# Predictions of a model fitted to DFT

With ML-HSE06, we obtain for Ag2 S1 Se2 Te1 in Cmc2$_{1}$, orthorhombic an estimated band gap of 1.74 eV.
Calculations on Fr1 O4 Ti1 in I$\bar{4}$m2, tetragonal with ML-r2SCAN+U yield an estimated band gap of 1.68 eV.